# Predictions of a model fitted to DFT for possibly hypothetical materials (not calculations)

ML-r²SCAN run on Zn4Cu4Ni (No. 12) finished: B/G ratio = 3.3
ML-r²SCAN run on Sc2Zn2Fe2GeSi (P-4m2) finished: B/G ratio = 2.0
ML-r2SCAN+rVV10 run on FeSrSb4Te7Se2 (No. 156) finished: B/G ratio = 1.7
ML-r²SCAN run on Sn2Sc6Ge (No. 189) finished: B/G ratio = 1.7
ML-r²SCAN run on Rh6Ir2Bi6NbO24 (No. 148) finished: B/G ratio = 2.2
ML-r²SCAN run on AuGeSn2 (No. 123) finished: B/G ratio = 4.6
ML-r²SCAN run on ScTi2C (No. 160) finished: B/G ratio = 2.2
ML-r²SCAN run on AlMgYSiO6 (No. 73) finished: B/G ratio = 1.8
ML-r²SCAN run on TiAu2AgMg2Y2 (No. 115) finished: B/G ratio = 2.6
ML-r²SCAN run on Rh2Zr2Hf3 (No. 12) finished: B/G ratio = 2.9
ML-r²SCAN run on Pt6Pd2Sn3Ga7Al3Sr3 (No. 12) finished: B/G ratio = 2.4
ML-r²SCAN run on Al2CuZr8 (No. 12) finished: B/G ratio = 2.7
ML-r²SCAN run on AgZn2Ca2 (No. 12) finished: B/G ratio = 2.8
ML-r2SCAN+rVV10 run on SrSn2Te3 (C2/c) finished: B/G ratio = 1.9
ML-r²SCAN run on Ru2AuYO6 (No. 8) finished: B/G ratio = 2.9
ML-r²SCAN run on SrN5 (Pnma) finished: B/G ratio = 2.1
ML-r2SCAN+rVV10 run on SeY2P2 (No. 127) finished: B/G ratio = 1.8
ML-r²SCAN run on Au2Pd3ZrMg7 (No. 71) finished: B/G ratio = 2.4
ML-r²SCAN run on Y2Ge8Ga (No. 123) finished: B/G ratio = 2.6
ML-r²SCAN run on CsMgCuS4 (No. 82) finished: B/G ratio = 2.5
ML-r²SCAN run on Nb3MoTi2 (P4/mmm) finished: B/G ratio = 3.9
ML-r²SCAN run on TaScGa2 (Pmc21) finished: B/G ratio = 1.6
ML-r²SCAN run on RuDySb (No. 147) finished: B/G ratio = 2.3
ML-r²SCAN run on NbRhPd2 (I4/mmm) finished: B/G ratio = 2.4
ML-r²SCAN run on LaRuGeN (P4/nmm) finished: B/G ratio = 2.5
ML-r²SCAN run on Ga8Cu3W2 (No. 220) finished: B/G ratio = 2.0
ML-r²SCAN run on Bi3Ga3Y10 (No. 189) finished: B/G ratio = 1.4
ML-r2SCAN+U run on Mg2ZnF6 (No. 136) finished: B/G ratio = 2.3
ML-r²SCAN run on Sc4Mg3PtSr2 (No. 115) finished: B/G ratio = 2.2
ML-r²SCAN run on Y8Ga2Ge2Mo2N5 (No. 139) finished: B/G ratio = 1.6
ML-r2SCAN+U run on Y2Nb2Cr6O17 (P3m1) finished: B/G ratio = 2.2
ML-r²SCAN run on Ga6In3Mg2Ba9S4 (No. 187) finished: B/G ratio = 1.7